Estimates for ideal, clean interfaces

[ML-r2SCAN+rVV10] Sr2TiO4 (001) covered by HoMg (100) (remark: this method failed a lab check: work of separation): work of separation W_sep = 2.37 J/m^2
[ML-r2SCAN+rVV10] Hf2Te (001) covered by ErSb (100): work of separation W_sep = 0.93 J/m^2
[ML-r2SCAN+rVV10] monoclinic MoO2 (10-1) covered by PdCoO2 (0001): work of separation W_sep = 2.67 J/m^2
[ML-r2SCAN+rVV10] Sb2Te (0001) covered by Al (100): work of separation W_sep = 0.73 J/m^2
[ML-r2SCAN+rVV10] LaSeF (10-10) covered by Ag (100) (remark: this method failed a lab check: work of separation): work of separation W_sep = 0.44 J/m^2
[ML-r2SCAN+rVV10] P63/mmc Hf2S(0001) on I-42d CdSnAs2(100) (remark: this method failed a lab check: work of separation): work of separation W_sep = 2.5 J/m^2
[ML-r2SCAN+rVV10] Cu3Al (100) covered by Ag3Sn (100): work of separation W_sep = 2.14 J/m^2
[ML-r2SCAN+rVV10] monoclinic MoO2 (10-1) covered by Ir (110): work of separation W_sep = 2.91 J/m^2
[ML-r2SCAN+rVV10] Sc4C3 (110) covered by YBO3 (100): work of separation W_sep = 2.18 J/m^2
[ML-r2SCAN+rVV10] KBr (110) covered by MoSi2 (101) (remark: this method failed a lab check: work of separation): work of separation W_sep = 0.38 J/m^2
[ML-r2SCAN+rVV10] AuZn (100) covered by CoSi2 (111): work of separation W_sep = 2.54 J/m^2
[ML-r2SCAN+rVV10] P-31m CdAs2O6(10-11) on I-4 BAsO4(100): work of separation W_sep = 0.29 J/m^2
[ML-r2SCAN+rVV10] Pm-3m LaMg(100) on Pm-3m ZrRh3(111): work of separation W_sep = 3.27 J/m^2
[ML-r2SCAN+rVV10] Os (0001) covered by V3Sb (110): work of separation W_sep = 5.86 J/m^2
[ML-r2SCAN+rVV10] tetragonal BaTiO3 (100) covered by NbPd3 (001) (remark: this method failed a lab check: work of separation): work of separation W_sep = 2.87 J/m^2
[ML-r2SCAN+rVV10] P63/mmc Ti2InN(0001) on Immm Sr2PdO3(001) (remark: this method failed a lab check: work of separation): work of separation W_sep = 3.37 J/m^2
[ML-r2SCAN+rVV10] Ba2NF (0001) covered by CaI2 (0001): work of separation W_sep = 0.27 J/m^2
[ML-r2SCAN+rVV10] RhF3 (01-12) covered by Pd3B (010) (remark: this method failed a lab check: work of separation): work of separation W_sep = 1.79 J/m^2
[ML-r2SCAN+rVV10] P21/c Pd7Se2(100) on Pm-3m MgPd(100): work of separation W_sep = 2.71 J/m^2
[ML-r2SCAN+rVV10] TmTl (111) covered by CrO2 (110): work of separation W_sep = 3.45 J/m^2
[ML-r2SCAN+rVV10] BaMg2Sb2 (0001) covered by SrAs (10-10): work of separation W_sep = 0.9 J/m^2
[ML-r2SCAN+rVV10] Ni (001)/Ta-terminated tungsten carbide-type TaN (0001) (remark: this method has passed no lab check, and failed one on pairs that react): work of separation W_sep = 6.16 J/m^2
[ML-r2SCAN+rVV10] Fd-3m ZrMo2(111) on C2/m TaTe2(20-1): work of separation W_sep = 2 J/m^2
[ML-r2SCAN+rVV10] CdF2 (111) covered by LaTe (100) (remark: this method failed a lab check: work of separation): work of separation W_sep = 1.05 J/m^2